# Neural-network predictions for materials that may not exist

film of monoclinic TaSb₂ (201̄) on hexagonal Zr (101̄0) | ML-r2SCAN+rVV10 (remark: this method failed a lab check) | interface separation energy 3.11 J m-2
film of orthorhombic Y₃Ge₄ (001) on fluorite-type PtIn₂ (111) | ML-r2SCAN+rVV10 (remark: this method failed a lab check) | interface separation energy 1.74 J m-2